Approximate values: calculated results with some random noise added.

At the approximate hybrid DFT (HSE06) level, the transition level (3+/0) above E_v for a N atom occupying an O lattice site neighboring a H interstitial defect in bixbyite indium oxide is 0.91 eV.
What does approximate hybrid DFT (HSE06) give for the double acceptor level (-/2-) above E_v of a B atom occupying a C lattice site neighboring a B atom occupying a Si lattice site in 3C-silicon carbide? 1.60 eV.
In this work, the transition level (2+/0) below E_c for an Al atom occupying a Zn lattice site neighboring a H interstitial defect in IGZO (InGaZnO4) (P2/m, modeled as an ordered alloy) (remark: at or just beyond a band edge in HSE06) at the approximate PBE0 level is 0.73 eV.
[approximate hybrid DFT (HSE06)] The transition level (2+/0) above E_v for F on O's site next to Si on Al's site in rhombohedral LaAlO3 (R-3c) (remark: at or just beyond a band edge in HSE06) is about 5.18 eV.
If you need the E_b (solute–vacancy, positive = attractive) for Nb migration by the vacancy mechanism in Ta (Im-3m, bcc, on Ta's site, paired with a vacancy of Ta), approximate DFT (r2SCAN) gives about 0.0 eV.
Using approximate DFT (r2SCAN), we find that the minimum segregation energy for the Ag host with W solute at T = 450 K is 0.15 eV.
The approximate DFT (r2SCAN) prediction for the change in the band discontinuities ΔE_v and ΔE_c (AlN minus GaN) of the Fe-for-Al or Fe-for-Ga substitution at the heterointerface of AlN on (0001)-oriented GaN (2.85×10¹⁴ cm⁻²) is -0.08 eV.
What does approximate r2SCAN+rVV10 with HSE06 band edges give for the conduction-band offset (Bi2Te2Se minus GaS) of the 2D heterostructure Bi2Te2Se/gallium(II) sulfide? -1.78 eV.
Based on approximate DFT (r2SCAN), the E_b (solute–vacancy, positive = attractive) for W-vacancy-assisted migration of W-site Pt in bcc tungsten (Im-3m) is estimated at 0.8 eV.
Applied to As on the B site neighboring a Be atom occupying a B lattice site in zinc blende boron arsenide, approximate hybrid DFT (HSE06) gives the E_b for neutral defects (positive means attraction) as about 2.06 eV.
In this work, the monovacancy formation energy for Ir-vacancy-assisted migration of Ir-site Ge in fcc iridium (Fm-3m) at the approximate DFT (r2SCAN) level is about 1.7 eV.
In approximate r2SCAN+rVV10 with HSE06 band edges, the valence-band offset (WSe2 minus Bi2Se3) associated with the 2D heterostructure bismuth selenide/tungsten diselenide (remark: unreliable, as it has next to no gap; this method failed a lab check: barrier for holes) is 0.67 eV.
The short answer is that the approximate DFT (r2SCAN) ΔE (substituting for Ge in bulk Si0.5Ge0.5, relative to the main interface site) for Zn in place of Ge or Si at the interface of Si0.5Ge0.5 on Si(110) (1.19×10¹⁴ per cm²) (remark: the alloy is an ordered stand-in) is 0.1 eV.
Turning to N on O's site next to interstitial H in MgO (Fm-3m), the approximate PBE0 donor level (+/0) above E_v amounts to 0.62 eV.
The approximate DFT (r2SCAN) prediction for the E_b (solute–vacancy, positive = attractive) of Ni-vacancy-assisted migration of Ni-site Cu in fcc nickel (Fm-3m) is about 0.0 eV.
Checked the approximate HSE06 with spin–orbit coupling valence-band offset (Si0.9375Sn0.0625 minus Si0.125Ge0.875) for a Si0.9375Sn0.0625/Si0.125Ge0.875 heterostructure grown on Si0.5Ge0.5(001) and got about -0.52 eV.
The ΔE relative to the closest pair (lowest found, q = +2, d = 3.23 Å) that approximate DFT (r2SCAN) assigns to a Mg atom occupying a Ga lattice site neighboring a N-site vacancy in wurtzite gallium nitride is about 0.28 eV.
